Compound  Space group  Functional  K [GPa]
orthorhombic AgAl$_4$Cu$_4$Rh$_3$Zr$_4$  Fmmm  ML-r2SCAN  151
tetragonal Bi$_5$Ir$_4$V  P4/mmm  ML-r2SCAN  99